Estimates from a network trained on simulations (not calculations)

Ir(001) on KBr(001) (rock salt structure) was studied in ML-r²SCAN+rVV10 with HSE06 band edges, where its electron injection barrier equals 2.58 eV.